Estimates from a network trained on simulations for materials that may not exist:

melt-quenched amorphous gallium-germanium-tellurium-selenium (35 at.% Ga, 20 at.% Ge, 5 at.% Te and 40 at.% Se) by ML-r²SCAN (remark: a learned potential made the glass) → static k value 16
Ag2In2STe3 [C2], Zn at the Te position (ZnTe) by ML-HSE (remark: further charges may be stable) → (+1/0) charge transition level above the VBM 0.5 eV
Ru(0001) on a X1 oxyorthosilicate-type La2SiO5(100) substrate by ML-r²SCAN+rVV10 with HSE06 band edges → φ_Bn 2.8 eV
C15 HfMo2(100)/orthorhombic AlInN2(100) [wurtzite (11-20)] junction by ML-r²SCAN+rVV10 (remark: this method failed a lab check) → work per unit area to separate the interface into two free surfaces 3.9 J/m^2
Na3OP7 [P21/m], (001) surface plane, from the bulk band edges by ML-HSE → VBM depth below vacuum 4.5 eV
tetragonal La2O2Te(101) covered by hexagonal PdTe(0001) by ML-r²SCAN+rVV10 with HSE06 band edges (remark: this method failed a lab check) → φ_Bn 2.3 eV
monolayer SnSe2 in contact with Pb(110) by ML-r²SCAN+rVV10 → unrelaxed W_sep 0.7 J/m^2
InSb/In0.9375Ga0.0625P on In0.75Ga0.25As(110) by ML-HSE06 with spin–orbit coupling (remark: this method failed a lab check) → conduction band discontinuity ΔE_c (positive if higher in In0.9375Ga0.0625P) -0.2 eV